compound & symmetry & case & theory & remark & result \\
\hline
non-crystalline HfO2-TiO2-ZrO2 (19 mol% TiO2 and 10 mol% ZrO2, balance HfO2) & - & - & ML-r2SCAN+rVV10 & a learned potential made the glass & Young's modulus E 145 GPa \\
TaO2(110)/TiO(20-1) interface & - & - & ML-r2SCAN+rVV10 & this method failed a lab check & work of separation per unit area 2.25 J m⁻² \\
Y16Bi15MnO48 & P1 & - & ML-r²SCAN & - & formation energy per atom -2.55 eV atom⁻¹ \\
C6H8N4S & C2/c & - & ML-r²SCAN & - & electron effective mass m* 4.7 m_0 \\
PtP2(100)/MgF2(110) heterojunction, fit 4 & - & - & ML-r2SCAN+rVV10 with HSE06 band edges & - & valence band lineup (film measured from the substrate) 5.24 eV \\
RbAgSO4 & P31c & - & ML-r²SCAN & - & electronic dielectric constant 2.54 \\
Sc8Ti4Co20B7H & P4/mbm & neutral Sc vacancy, Sc-rich growth conditions & ML-r²SCAN & - & formation energy 3.15 eV \\
Na2Te3O7 & P-1 & - & ML-r²SCAN & - & electronic dielectric constant 3.60 \\